Within ML-r²SCAN with HSE06 band edges, W2B on InAlP2(001) (remark: this method failed a lab check) is found to have a φ$_{Bn}$ of 1.03 eV.
the TiRu–4H-SiC(0001) interface was studied in ML-r²SCAN with HSE06 band edges (remark: this method failed a lab check), where its φ$_{Bn}$ equals 1.34 eV.
the YSi–AlGaN$_2$(000$\bar{1}$) interface was studied in ML-r²SCAN with HSE06 band edges (remark: this method failed a lab check), where its φ$_{Bn}$ equals 1.85 eV.
Within ML-r²SCAN with HSE06 band edges, the ErGa$_2$–Si(001) interface (remark: this method failed a lab check; 4f levels left out) is found to have a φ$_{Bn}$ of 0.18 eV.
the Ni$_3$Sn$_4$–InAs(110) interface was studied in ML-r²SCAN with HSE06 band edges (remark: this method failed a lab check), where its φ$_{Bn}$ equals -0.35 eV.
the VGe$_2$–Si(110) interface, with Au segregation was studied in ML-r²SCAN with HSE06 band edges (remark: this method failed a lab check), where its φ$_{Bn}$ equals 0.60 eV.
Within ML-r²SCAN with HSE06 band edges, the PtSn$_2$–c-BN(001) interface (remark: this method failed a lab check) is found to have a φ$_{Bn}$ of 3.17 eV.
Within ML-r²SCAN with HSE06 band edges, the Nb$_3$Au$_2$–c-BN(001) interface (remark: this method failed a lab check) is found to have a φ$_{Bn}$ of 3.36 eV.
the W$_5$Si$_3$–InGaAs$_2$(001) interface was studied in ML-r²SCAN with HSE06 band edges (remark: this method failed a lab check), where its φ$_{Bn}$ equals -0.03 eV.
Within ML-r²SCAN with HSE06 band edges, the Ti$_5$Ge$_3$–SiGe(110) interface (remark: this method failed a lab check) is found to have a φ$_{Bn}$ of 0.56 eV.
Within ML-r²SCAN with HSE06 band edges, the YNi–GaSb(001) interface (remark: this method failed a lab check) is found to have a φ$_{Bn}$ of 0.12 eV.
Within ML-r²SCAN with HSE06 band edges, the CuZn–CdTe(001) interface (remark: this method failed a lab check) is found to have a φ$_{Bn}$ of 0.34 eV.